Machine-learning estimates:

## Hf2YPd in Fm-3m, (310) surface
ML-r²SCAN results
work function: 3.29 eV

## NbNa3O4 in C2/m, Cl_O
ML-r2SCAN with HSE06 band edges results
remark: further charges may be stable
transition level above valence band (+1/0): 4.05 eV

## monolayer GaTe on AuAl2(111)
ML-r2SCAN+rVV10 results
unrelaxed work of separation: 0.44 J/m²

## CsCl-type NdZn(100) deposited on rhombohedral Pd20Te7(11-20)
ML-r2SCAN+rVV10 results
remark: this method failed a lab check
work of separation: 3.26 J/m²

## Si4C3NF in Pnma
ML-r²SCAN results
shear modulus: 59 GPa

## RuBiSr4K6O12 in P-1
ML-r²SCAN results
mean electron effective mass: 12.3 electron masses

## BaSr3Te4O16 in Pm
ML-r²SCAN results
shear modulus: 38.7 GPa

## AgCaSCl in Pnma
ML-r2SCAN and r2SCAN+rVV10 results
electronic permittivity: 4.42

## largely disordered Lu3W on amorphous Al2O3
ML-r²SCAN results
remark: a learned potential made the glass
unrelaxed work of separation: 4.62 J/m²

## tetragonal Zr2Ni(101)/cubic CdS(110) contact
ML-r2SCAN+rVV10 with HSE06 band edges results
remark: this method failed a lab check
electron barrier: 0.01 eV

## CoSbSe in Pca21
ML-r²SCAN results
mean electron effective mass: 1.81 electron masses

## HfO2 covered by CoTl, interfacial oxygen 4.5 nm⁻²
ML-r²SCAN results
remark: a learned potential made the glass
unrelaxed work of separation: 1.72 J/m²

## crystalline Ta3Al on amorphous ZrO2
ML-r²SCAN results
remark: a learned potential made the glass; this method failed a lab check
effective work function: 3.70 eV

## Cu2V3MgHfO11 in C2/m
ML-HSE06 results
predicted band gap: 1.78 eV

## Ga3B2 in P4/mbm, (221) surface
ML-PBEsol results
work function: 4.35 eV

## GaLu2N3 in Cmc21
ML-r²SCAN results
predicted band gap: 1.89 eV

## CrSnO4 in Cmcm
ML-HSE06, on the structure from r2SCAN+U results
electronic permittivity: 4.31

## Ga2Mg2CaP4 in R-3m
ML-r²SCAN results
formation energy: -0.77 eV per atom

## CuZn(110)/ZrNCl monolayer junction
ML-r2SCAN+rVV10 results
unrelaxed work of separation: 0.28 J/m²

## tetragonal HfO2(100)/rhombohedral SrCN2(01-12) interface
ML-r2SCAN+rVV10 with HSE06 band edges results
valence offset (film less substrate): -1.19 eV

## crystalline NiCd on amorphous ZrO2 with 7 O/nm² between them
ML-r²SCAN results
remark: a learned potential made the glass
unrelaxed work of separation: 2.76 J/m²

## amorphous Si68H11C8N13 at 2.523 g/cm³
ML-r2SCAN+rVV10 results
remark: a learned potential made the glass
formation energy: -0.02 eV/atom

## junction between β-Al1.25In0.25Ga0.5O3 and β-(AlxGa1−x)2O3 (x = 0.375) on a (001) β-Ga2O3 substrate
an ML model of a dielectric-dependent hybrid with spin–orbit coupling results
remark: this method failed a lab check
electron barrier from the first layer into the second: -0.03 eV

## rock-salt ThP(100) deposited on orthorhombic BaI2(101)
ML-r2SCAN+rVV10 results
remark: this method failed a lab check
work of separation: 0.52 J/m²

## InSc2Y3Sr6Ba3O18 in P3
ML-r2SCAN+rVV10 results
shear modulus: 62 GPa

## BiMgSr2Sb in Cmc21, Y_Mg
ML-r2SCAN+rVV10 with HSE06 band edges results
remark: further charges may be stable
transition level above valence band (0/-1): 1.33 eV

## bilayer TaI2
ML-r2SCAN+rVV10 results
remark: this method failed a lab check
work of separation: 0.255 J/m²

## ThY4N5(110) surface in I212121
ML-r²SCAN results
work function: 1.76 eV

## YIn2B3O9 in P-3c1
ML-PBEsol results
formation energy: -2.46 eV per atom

## SmKSiS4 in P212121, Si_S, in the growth that favours it most
ML-r2SCAN+rVV10 with HSE06 band edges results
remark: further charges may be stable
formation energy with Fermi level in mid gap: 2.86 eV

## MoNdO4Cl in P21
ML-HSE06, on the structure from r2SCANh results
electronic permittivity in HSE06: 3.47

## Fe75P13Ta12 metallic glass
ML-r²SCAN results
remark: a learned potential made the glass
formation energy: -0.05 eV/atom